Estimated by a model fitted to DFT

Sb2Te (0001) on top of Nb3Te (111) | ML-predicted r2SCAN+rVV10 | interfacial work of separation 2.4 J/m^2
F-43m BAs(100) on P4/mmm K2PdCl4(001) | ML-predicted r2SCAN+rVV10 | interfacial work of separation 0.4 J/m^2
Cmcm NbB(111) on Pm-3m LaZn(111) | ML-predicted r2SCAN+rVV10 | interfacial work of separation 3 J/m^2
Pd (100) on top of Au (110) | ML-predicted r2SCAN+rVV10 | interfacial work of separation 2.8 J/m^2
Imma BaAg2(112) on P21/m MoTe2(001) | ML-predicted r2SCAN+rVV10 | interfacial work of separation 1 J/m^2
Pnma PtGe(001) on Im-3m Na(100) | ML-predicted r2SCAN+rVV10 | interfacial work of separation 1.5 J/m^2
body-centered cubic W (100) on top of RbNdSe2 (10-14) | ML-predicted r2SCAN+rVV10 (remark: this method failed a lab check: work of separation) | interfacial work of separation 1.7 J/m^2
Pd (111) on top of Cu3Al (100) | ML-predicted r2SCAN+rVV10 | interfacial work of separation 4 J/m^2
Ir(111) on HfC(110) (rock salt structure) | ML-predicted r2SCAN+rVV10 (remark: this method has passed no lab check, and failed one on pairs that react) | interfacial work of separation 5 J/m^2
MnGa (001) on top of CrB (021) | ML-predicted r2SCAN+rVV10 | interfacial work of separation 5.9 J/m^2
ScAl3 (100) on top of SrHg (110) | ML-predicted r2SCAN+rVV10 | interfacial work of separation 1.8 J/m^2
Na3As (0001) on top of TiPtGe (100) | ML-predicted r2SCAN+rVV10 | interfacial work of separation 1.1 J/m^2
Na (100) on top of Nb3Au (100) | ML-predicted r2SCAN+rVV10 | interfacial work of separation 1.4 J/m^2
β-Co (111) on top of Hf2Si (101) | ML-predicted r2SCAN+rVV10 | interfacial work of separation 3.8 J/m^2
NaMgAs (101) on top of CuScO2 (10-10) | ML-predicted r2SCAN+rVV10 | interfacial work of separation 0.8 J/m^2
NbIr3 (111) on top of CoPt (100) | ML-predicted r2SCAN+rVV10 | interfacial work of separation 4.4 J/m^2